Surrogate-model predictions

{"formula": "antiperovskite Ti₃InN(100)/rhombohedral AgScO₂(01-12) junction", "xc": "estimated r2SCAN+rVV10", "remark": "this method failed a lab check: work of separation", "work of separation [J/m2]": 2.2}
{"formula": "orthorhombic VB(010)/CrB-type TaB(001) junction", "xc": "estimated r2SCAN+rVV10", "work of separation [J/m2]": 5.5}
{"formula": "rhombohedral SrSn₂As₂(0001)/cubic DyH₂(111) junction", "xc": "estimated r2SCAN+rVV10", "work of separation [J/m2]": 0.8}
{"formula": "cubic LuMg(110)/hexagonal TiSe(10-10) junction", "xc": "estimated r2SCAN+rVV10", "work of separation [J/m2]": 1.8}
{"formula": "hexagonal C(0001)/orthorhombic ZrGe₂(021) junction", "xc": "estimated r2SCAN+rVV10", "work of separation [J/m2]": 0.4}
{"formula": "rock-salt TbAs(100)/AlB2-type YSi₂(11-20) junction", "xc": "estimated r2SCAN+rVV10", "work of separation [J/m2]": 1.1}
{"formula": "trigonal Ti₂O(01-11)/tetragonal SrCu₂O₂(100) junction", "xc": "estimated r2SCAN+rVV10", "remark": "this method failed a lab check: work of separation", "work of separation [J/m2]": 1.9}
{"formula": "half-Heusler NbFeSb(110)/rhombohedral BaTiF₆(11-20) junction", "xc": "estimated r2SCAN+rVV10", "work of separation [J/m2]": 0.5}
{"formula": "orthorhombic Ru₅Si₃(100)/fcc Al(111) junction", "xc": "estimated r2SCAN+rVV10", "work of separation [J/m2]": 4.1}
{"formula": "monoclinic Ni₃Sn₄(001)/B2 VTc(100) junction", "xc": "estimated r2SCAN+rVV10", "work of separation [J/m2]": 3.5}
{"formula": "Pnma YScO3(001) on Fm-3m AgBr(100)", "xc": "estimated r2SCAN+rVV10", "work of separation [J/m2]": 0.8}
{"formula": "sulvanite-type Cu₃VSe₄(100)/orthorhombic CoAsS(010) junction", "xc": "estimated r2SCAN+rVV10", "work of separation [J/m2]": 0.9}
{"formula": "Pm-3m CoGa(110) on I4/mmm ZrAl3(101)", "xc": "estimated r2SCAN+rVV10", "work of separation [J/m2]": 3.1}
{"formula": "cubic TiC(100)/hexagonal LaCu₂(10-11) junction", "xc": "estimated r2SCAN+rVV10", "work of separation [J/m2]": 2.2}
{"formula": "fcc Pt(100)/tetragonal FePt(101) junction", "xc": "estimated r2SCAN+rVV10", "work of separation [J/m2]": 4.2}
{"formula": "P212121 Ag2SiO3(001) on F-43m AlP(110)", "xc": "estimated r2SCAN+rVV10", "work of separation [J/m2]": 1.4}
{"formula": "L12 NbIr₃(111)/monoclinic Pt₆Si₅(001) junction", "xc": "estimated r2SCAN+rVV10", "work of separation [J/m2]": 4.4}
{"formula": "monoclinic Al₂O₃(100)/cubic ZrOS(100) junction", "xc": "estimated r2SCAN+rVV10", "work of separation [J/m2]": 1.3}
{"formula": "tetragonal Ba₂Nb₅O₉(001)/AlB2-type YbSi₂(11-20) junction", "xc": "estimated r2SCAN+rVV10", "work of separation [J/m2]": 1.4}
{"formula": "tetragonal Nb₄O₅(100)/orthorhombic KO(110) junction", "xc": "estimated r2SCAN+rVV10", "remark": "this method failed a lab check: work of separation", "work of separation [J/m2]": 3.6}
{"formula": "fcc Cu(110)/TiO₂(101) [I4₁/amd] junction", "xc": "estimated r2SCAN+rVV10", "remark": "this method failed a lab check: work of separation", "work of separation [J/m2]": 1}
{"formula": "tetragonal Nb₃Si(110)/β-W(100) junction", "xc": "estimated r2SCAN+rVV10", "work of separation [J/m2]": 5.6}
{"formula": "CsCl-type LiTl(111)/tetragonal NiF₂(101) junction", "xc": "estimated r2SCAN+rVV10", "remark": "this method failed a lab check: work of separation", "work of separation [J/m2]": 1}
{"formula": "orthorhombic PtF₄(100)/hexagonal perovskite Ba₅Nb₄O₁₅(0001) junction", "xc": "estimated r2SCAN+rVV10", "work of separation [J/m2]": 1.2}
{"formula": "film of Pt(111) on TiN(110)", "xc": "estimated r2SCAN+rVV10", "remark": "this method has passed no lab check, and failed one on pairs that react", "work of separation [J/m2]": 4}
{"formula": "P63/mmc GaS(0001) on P-3m1 Ge2Sb2Te5(0001)", "xc": "estimated r2SCAN+rVV10", "work of separation [J/m2]": 0.2}
{"formula": "film of Ag(001) on MgGa₂O₄(001)", "xc": "estimated r2SCAN+rVV10", "remark": "this method failed a lab check: a work of adhesion's change between two substrates", "work of separation [J/m2]": 0.8}
{"formula": "fcc Pd(110)/rhombohedral KNdS₂(10-11) junction", "xc": "estimated r2SCAN+rVV10", "remark": "this method failed a lab check: work of separation", "work of separation [J/m2]": 1.5}
{"formula": "delafossite PtCoO₂(01-12)/hexagonal NiSb(10-11) junction", "xc": "estimated r2SCAN+rVV10", "work of separation [J/m2]": 1.9}
{"formula": "hexagonal Pt₂Si₃(0001)/orthorhombic Hf₃AlN(010) junction", "xc": "estimated r2SCAN+rVV10", "work of separation [J/m2]": 4}
{"formula": "P6222 NbGe2(10-10) on R-3m PtCoO2(01-12)", "xc": "estimated r2SCAN+rVV10", "work of separation [J/m2]": 2.5}
{"formula": "trigonal Ge₂As₂Te₅(0001)/tetragonal AgYTe₂(101) junction", "xc": "estimated r2SCAN+rVV10", "work of separation [J/m2]": 0.3}